Machine-learning estimates, not calculations

compound; functional; remark; W_sep [J m-2]
cubic RuAl(110)/rhombohedral CrBr₃(0001); estimated r2SCAN+rVV10; this method failed a lab check: work of separation; 0.45